Surrogate-model predictions

crystal  space group  system  theory  migration barrier [eV]
4H-SiC  P63mc, No. 186  vacancy-assisted diffusion of substitutional Mo on Si sites, charge state -1  ML-r2SCAN meta-GGA  3.91